Neural-network predictions for materials that may not exist (not calculations).

Compound & Symmetry & Case & Method & Remark & Result \\
\hline
Cr$_3$PO$_6$ & R$\bar{3}$, #148 & (10$\bar{1}$4) face & ML-r²SCAN+U & - & VBM depth below vacuum 5.38 eV \\
BaYSiAg$_2$Te$_5$ & P$\bar{3}$1m, #162 & - & ML-r²SCAN+rVV10 & without LO-TO splitting & ω$_{max}$(Γ) 366 cm^-1 \\
As$_2$S$_3$ (diarsenic trisulfide) & P2$_1$/c, #14 & Cl atom occupying a S lattice site & ML-r²SCAN+rVV10 with HSE06 band edges & further charges may be stable & (0/+) CTL above the VBM 1.45 eV \\
Au-doped Ti at 900 K & - & - & ML-r2SCAN meta-GGA & - & grain boundary segregation free energy -0.33 eV \\
BeCdTe$_2$ & P$\bar{4}$m2, #115 & - & ML-r²SCAN and r²SCAN+rVV10 & - & total (electronic + ionic) dielectric constant 9.8 \\
SrGa(O$_2$)$_2$ & C2/m, #12 & - & ML-GW (G0W0@r²SCAN) & - & estimated E$_{gap}$ 5.17 eV \\
amorphous Ge38Si18Se44 & - & - & ML-HSE06 hybrid DFT & a learned potential made the glass & estimated electronic gap not counting tail states 1.82 eV \\
V$_{12}$FeNi$_{16}$W$_3$ & Cmmm, #65 & - & ML-r2SCAN meta-GGA & - & estimated E$_{gap}$ 0.00 eV \\
Ca$_9$Ge$_3$O & P$\bar{3}$m1, #164 & - & ML-r2SCAN meta-GGA & - & estimated E$_{gap}$ 0.00 eV \\
In$_2$AsP(001)/CoSn$_2$ interface & - & - & ML-r2SCAN meta-GGA & - & interface energy 0.62 J m⁻² \\
Be4AlAsS4 & Cmc21 & (100) surface & ML-r2SCAN meta-GGA & - & surface energy 0.61 J m⁻² \\
In$_{0.9375}$Al$_{0.0625}$As$_{0.875}$Sb$_{0.125}$/AlP$_{0.375}$Sb$_{0.625}$ heterojunction, coherently strained to (001)-oriented GaAs$_{0.5}$Sb$_{0.5}$ & - & - & ML-HSE06+SOC & this method failed a lab check & valence band lineup (In$_{0.9375}$Al$_{0.0625}$As$_{0.875}$Sb$_{0.125}$ measured from AlP$_{0.375}$Sb$_{0.625}$) 0.25 eV \\
K$_{0.5}$Na$_{0.5}$TaO$_3$/K$_{0.5}$Na$_{0.5}$Ta$_{0.5}$Nb$_{0.5}$O$_3$ heterojunction, coherently strained to (001)-oriented AgTaO$_3$ & - & - & an ML model of a dielectric-dependent hybrid+SOC & this method failed a lab check & valence band lineup (K$_{0.5}$Na$_{0.5}$TaO$_3$ measured from K$_{0.5}$Na$_{0.5}$Ta$_{0.5}$Nb$_{0.5}$O$_3$) -0.10 eV \\
YAgO$_2$ & R$\bar{3}$m, #166 & - & ML-r2SCAN meta-GGA & - & isotope-pure κ$_{ph}$ at T = 300 K, averaged over directions (BTE, r2SCAN) 15.2 W/(m·K) \\
C9H12O4 & P1 & - & ML-r²SCAN+rVV10 & - & modulus of elasticity in shear 6.2 GPa \\
Fe$_2$Ni$_3$Ge & Im$\bar{3}$m, #229 & - & ML-r2SCAN meta-GGA & - & plasma energy 4.94 eV \\